Approximate values from a learned model for possibly hypothetical materials (not simulated directly):

Formula	Symmetry	System	Theory	Result
film of ScAg on Ga₂AsP (110)	-	-	ML-DFT-r2SCAN	interface energy -1.0 J/m²
BaSiHS₃F₁₁	#12	-	ML-DFT-r2SCAN	electronic permittivity by r2SCAN 2.3
alpha-Cr	-	isolated Ru solute atom	ML-DFT-r2SCAN	heat of solution from its element 0.4 eV
Gd₃Y₆SiO₄	#166	-	ML-DFT-HSE06	estimated band gap 0.0 eV